Surrogate-model predictions

ML-predicted r²SCAN+rVV10 gives I4/m Ti4O5(100) on Fm-3m LaTe(100) a work per unit area to separate the interface into two free surfaces of 1.25 J m⁻².
ML-predicted r²SCAN+rVV10 gives the cubic RhSi(111)/hexagonal La(0001) interface a work per unit area to separate the interface into two free surfaces of 3.77 J m⁻².
ML-predicted r²SCAN+rVV10 gives the orthorhombic RuB2(100)/trigonal NiTe2(0001) interface a work per unit area to separate the interface into two free surfaces of 1.57 J m⁻².
ML-predicted r²SCAN+rVV10 gives Pd(001) on V-ended VB2(0001) (aluminium diboride structure) (remark: this method has passed no lab check, and failed one on pairs that react) a reversible work per unit area to separate the interface into two free surfaces of 5.62 J m⁻².
ML-predicted r²SCAN+rVV10 gives Fm-3m ScB12(100) on P6/mmm NbAu2(10-11) a work per unit area to separate the interface into two free surfaces of 3.04 J m⁻².
ML-predicted r²SCAN+rVV10 gives the cubic LaH2(111)/cubic Th(100) interface a work per unit area to separate the interface into two free surfaces of 1.59 J m⁻².
ML-predicted r²SCAN+rVV10 predicts that the orthorhombic NiB(111)/cubic CoSi2(110) interface has a work per unit area to separate the interface into two free surfaces of 3.4 J m⁻².
ML-predicted r²SCAN+rVV10 gives the tetragonal CuAl2(110)/trigonal SrMg2N2(0001) interface (remark: this method failed a lab check: work of separation) a work per unit area to separate the interface into two free surfaces of 1.62 J m⁻².
ML-predicted r²SCAN+rVV10 predicts that Cmcm ScGe(010) on I4/mmm WSi2(110) has a work per unit area to separate the interface into two free surfaces of 2.86 J m⁻².
ML-predicted r²SCAN+rVV10 gives Pbam Ru5Si3(010) on Pm-3m HoMg(100) a work per unit area to separate the interface into two free surfaces of 3.78 J m⁻².
ML-predicted r²SCAN+rVV10 gives Pm-3m NdCd(110) on C2/c Y2MoO6(010) (remark: this method failed a lab check: work of separation) a work per unit area to separate the interface into two free surfaces of 2.1 J m⁻².
ML-predicted r²SCAN+rVV10 predicts that the cubic Ta(100)/tetragonal Nb5Ge3(110) interface has a work per unit area to separate the interface into two free surfaces of 4.19 J m⁻².